Properties predicted by machine learning for known or invented materials (not simulated directly).

Calculations on NaLa$_{2}$In$_{9}$Ag$_{5}$Au$_{10}$ [P$\bar{6}$m2] with ML-r2SCAN yield an imaginary dielectric function ε$_{2}$(633 nm) of 16.3.

With ML-r2SCAN+rVV10 shifted to the HSE06 gap, we obtain for Pb$_{18}$H$_{18}$OSi [P2$_{1}$] a n$_{∞}$ of 3.27.

With ML-r2SCAN+rVV10, we obtain for MgSe [P6$_{3}$mc] a phonon free energy F$_{ph}$(298 K) of -16 meV atom⁻¹.

Calculations on Sr13Mg3Al2SiPd [Pc] with ML-r2SCAN yield a C$_{13}$ of 14 GPa.

Calculations on Y2CaO4 [I4/mmm] with ML-r2SCAN yield a refractive index anisotropy (Δn) of 0.050.

With ML-r2SCAN, we obtain for TlTeF$_{6}$ [Fm$\bar{3}$m] a phonon free energy F$_{ph}$(1000 K) of -440 meV atom⁻¹.

With ML-r2SCAN, we obtain for Co$_{5}$PdB [Pmmm] a degree of spin polarization of the current of 61 %.

With ML-r2SCAN, we obtain for Ba2BiRuO6 [P-3m1] an energetic preference for ferromagnetism over the lowest-lying alternative ordering of -35 meV per magnetic atom.